Note: every value here is a machine-learned estimate of the named method's result; none was calculated or measured. Some random noise has been added.

What does ML-predicted HSE06 give for the binding energy Eb (energy cost of separating the pair) for neutral pair from neutral constituents of interstitial Fe next to a substitutional Cu dopant in silicon-I? 1.83 eV.
Evaluating the binding energy (positive if they attract) (between neutral defects) for a nearest-neighbor Mn_Ge–Ta_Ge pair in germanium with ML-predicted HSE06 gives 2.1 eV.
For a monovacancy with one N substituted in its first shell in diamond cubic Si after capturing a single H interstitial, the neutral-interstitial binding energy at the ML-predicted HSE06 level of theory is 3.0 eV.
The table lists the ML-predicted HSE06 binding energy (positive if they attract) (between neutral defects) for Fe on Si's site next to Ru on Si's site in diamond cubic Si (Fd-3m) as 0.74 eV.
In the ML-predicted HSE06 description of F_{Si}–C_{i} in zinc-blende SiGe (an ordered alloy), the association energy (positive means attraction) for neutral defects is 2.25 eV.
The ML-predicted HSE06 value of the association energy (positive = bound) for neutral defects for a defect pair of an O interstitial defect and a Ni interstitial defect (O_{i}–Ni_{i}) in diamond cubic Si is 0.33 eV.
This section concerns the S-F pair (S_{i}–F_{i}) in Si (silicon), whose binding energy for neutral pair from neutral constituents (energy released on pairing) in ML-predicted HSE06 is about 1.4 eV.
ML-predicted HSE06 neutral-interstitial binding energy for a complex of one vacancy and four Zn on adjoining lattice sites in diamond cubic elemental silicon after capturing an interstitial Ni atom: 2.1 eV.
Next is an interstitial N atom bound to a vacant site bordered by three Zn in substitutional positions in silicon-I, where ML-predicted HSE06 puts the attachment energy (one extra neutral interstitial joining a neutral cluster, positive if bound) at 3.3 eV.
The ML-predicted HSE06 number for the complex binding energy (positive if bound) for neutral defects of a pair made of Co incorporated on the Si sublattice and an Au interstitial in zincblende GeSi (chemically ordered alloy) is 2.03 eV.
The ML-predicted HSE06 value of the binding energy (neutral defects, positive if bound) for Cl on Ge's site next to interstitial Cr in diamond-cubic Ge (Fd-3m) is 2.24 eV.
Entry for the defect in diamond cubic Si (Fd-3m) made by adding an extra C atom between lattice sites to a vacancy decorated with one C on adjacent substitutional sites: ML-predicted HSE06 capture energy (drop in energy on adding one neutral interstitial to the neutral cluster) = 4.8 eV.
ML-predicted HSE06 association energy for neutral pair from neutral constituents (positive if bound) for a ruthenium–cobalt defect pair (Ru_i–Co_i) in zinc-blende Si0.5Ge0.5 (compositionally ordered alloy): 1.1 eV.
